Estimated by a model fitted to DFT

[surrogate HSE06] monoclinic ZrO2, substitutional niobium on the zirconium sublattice paired with a Na_i interstitial (remark: shallow levels aren't counted): +1/0 level, VBM-referenced = 4.14 eV
[ML-HSE06] 3C-SiC (F-43m), first-neighbour pair formed by the In_Si substitutional defect and N occupying one Si site (remark: shallow levels aren't counted): ε(+1/0) − E_V = 0.08 eV
[ML-predicted HSE06] diamond cubic Si, Na_Si-Zn_Si pair: charge-conserving binding energy for Na_Si(-1) + Zn_Si(-1) → Na_Si–Zn_Si(-2) = 1.19 eV
[surrogate HSE06] wurtzite GaN, Cl-on-N substitution adjacent to C on the N sublattice: binding energy with the Fermi level at mid-gap = 1 eV
[ML-HSE06] zinc-blende BAs, nearest-neighbor pair of a vacancy on the As site and Zn on the B site: binding energy for E_F pinned at the conduction band's bottom = 1.23 eV
[ML-HSE06] ferroelectric orthorhombic HfO2, Lu_Hf substitutional defect in the first coordination shell of a single Hf vacancy (remark: shallow levels aren't counted): energy of the 0/-1 transition below the conduction band bottom = 5 eV
[surrogate HSE06] HfZrO4 (Pc), Ag on Zr's site next to P on Hf's site, an ordered alloy: Fermi-level-dependent binding energy at the host's own trapped hole's level = 0.68 eV
[estimated HSE06] β-Si3N4, nearest-neighbour pair of substitutional Ga on the Si site and H at an interstitial site (remark: shallow levels aren't counted): 0/-2 thermodynamic level (from VBM) = 4.04 eV
[surrogate HSE06] β-Ga2O3, Mg at a site normally held by Ga and an extra F atom between lattice sites side by side (remark: shallow levels aren't counted): ε(0/-1) above the valence band maximum = 1.27 eV
[surrogate HSE06] wurtzite AlN, I_N-V_Al complex: binding energy of the complex formed via I_N(+2) + v_Al(0) → I_N–v_Al(+2) = 3.6 eV
[ML-predicted HSE06] cubic BN, Si on B's site next to Zn on B's site: Fermi-level-dependent binding energy at the valence band's top = 0.03 eV
[ML-estimated HSE06] sapphire (Al2O3), Be on Al's site next to Ti on Al's site: energy released by the reaction Be_Al(-1) + Ti_Al(0) → Be_Al–Ti_Al(-1) = 0.21 eV
[ML-predicted HSE06] germanium, single Te atom replacing Ge next to an extra C atom between lattice sites (remark: shallow levels aren't counted): +2/+1 level, VBM-referenced = 0.2 eV